ML estimates.

| formula | symmetry | case | functional | impurity solution energy relative to its pure element [eV] |
|---|---|---|---|---|
| Mn | P4132 | dilute Y solute | ML-r2SCAN | 1.0 |